Estimates from a network trained on simulations for real and hypothetical materials (not first-principles results)

ScHgCl4 [P-42c, #112] was studied in ML-r²SCAN, where its max. polar LO freq. equals 363 cm-1. Within ML-r²SCAN+rVV10 and r²SCAN, MgGeSb2 [I-42d] is found to have a max. polar LO freq. of 274 cm-1. Within ML-r²SCAN+U and HSE06, SrGd2NiO5 [Immm] is found to have a max. polar LO freq. of 759 cm-1. Within ML-r²SCAN and r²SCAN+rVV10, SnOF2 [Pca21] is found to have a max. polar LO freq. of 794 cm-1. SrLa4ZnO8 [P-1, #2] was studied in ML-r²SCAN, where its max. polar LO freq. equals 609 cm-1. CdMg4S5 [P3m1, #156] was studied in ML-r²SCAN+rVV10 and r²SCAN, where its max. polar LO freq. equals 432 cm-1. Bi2Co(SO4)2(TeO3)2 [P-1, #2] was studied in ML-r²SCAN+U and HSE06, where its max. polar LO freq. equals 1217 cm-1. Within ML-r²SCAN+rVV10 and r²SCAN, Sr2Bi2O2S3 [C2/m, #12] is found to have a max. polar LO freq. of 620 cm-1.